Output of a DFT surrogate (not calculations)

ML-DFT-r2SCAN run on AgBSe2 (C2/m, No. 12), calculated at 300 K finished: lattice thermal conductivity in 100 nm grains = 0.7 W/(m K)
ML-DFT-r2SCAN run on Hf3InAl3 (C2/m, No. 12) finished: hydrostatic bulk modulus = 114 GPa
ML-r2SCAN+rVV10 run on CsNaZrCl6 (P-31c, No. 163) finished: density = 2.6 g/cm³
ML-r2SCAN+U+rVV10 shifted to the HSE06 gap run on RbMnGeBr5 (C2/c, No. 15) finished: Abbe number = 13
ML-DFT-r2SCAN run on Mg5SrSb4 (Pmmn, No. 59), calculated at 300 K finished: frequency below which heat is carried (90%) = 112 cm-1
ML-DFT-r2SCAN run on Co2SbTe (P-6m2) finished: interband ε2 (2 eV) = 16
ML-DFT-r2SCAN run on ZnSiAl5 (P4/mmm, No. 123) finished: permittivity at 633 nm (ε1) = -35
ML-DFT-HSE06 run on Si2Ge2Pt2O11 (P2/m, No. 10) finished: electronic polarisability = 24 Å³ per formula unit
ML-r2SCAN + SOC run on SrGa2P2 (P2/m, No. 10) finished: valence spin splitting coefficient α = 0.000 eV Å
ML-r2SCAN shifted to the HSE06 gap run on yttrium trifluoride (YF3) (P63/mmc, No. 194) finished: birefringence at long wavelengths = 0.014
ML-DFT-r2SCAN run on EuAuAs (P63/mmc) finished: states at Fermi level = 0.14 per eV per atom
ML-DFT-r2SCAN run on La2PtV (P21/m, No. 11) finished: rms Fermi velocity = 2.5 ×10⁵ m/s
ML-DFT-r2SCAN run on Mo2NpSe2 (P21/m, No. 11) finished: formation energy with spin-orbit coupling = -0.8 eV/atom
ML-r2SCAN+U+rVV10 run on MgMn4CdO12 (I-4) finished: distance to the next conduction band of its spin = 0.1 eV
ML-DFT-HSE06 run on K2Dy2SI2O10 (R3, No. 146) finished: electronic polarisability = 27 Å³ per formula unit
ML-r2SCAN with HSE06 band edges run on hafnium oxysulfide (HfOS) (P213, No. 198), point defect F_{O}, in the growth environment that most promotes this defect (remark: further charges may be stable) finished: formation energy with Fermi level at valence band top (charge -1) = 5.5 eV
ML-DFT-r2SCAN run on Cu6AlAu5 (Cmmm, No. 65) finished: cohesive energy = 3.8 eV/atom
ML-r2SCAN shifted to the HSE06 gap run on Sn4AsP4O18 (Pmc21) finished: onset of direct absorption at 1 per μm = 2.6 eV
ML-r2SCAN+rVV10 run on Ta6Mn3Nb3Cu2S28 (I-42m, No. 121) finished: vibrational free energy (600 K) = -113 meV/atom
ML-DFT-r2SCAN run on HfTiBi2Pd5Pt5 (P4/mmm, No. 123) finished: elastic constant (C66) = 72 GPa
ML-r2SCAN+U run on ammonium copper trifluoride (NH4CuF3) (Pnma, No. 62) finished: largest atomic moment = 0.8 μB
ML-DFT-r2SCAN run on V4Fe10InB4 (P-4m2) finished: cohesive energy = 5.0 eV/atom
ML-DFT-r2SCAN run on Ag5InGa (P4/mmm, No. 123) finished: daylight through a 10 nm film = 39 %
ML-DFT-r2SCAN run on Zr2Mn6Nb9W (Cmcm, No. 63) finished: elastic constant (C66) = 52 GPa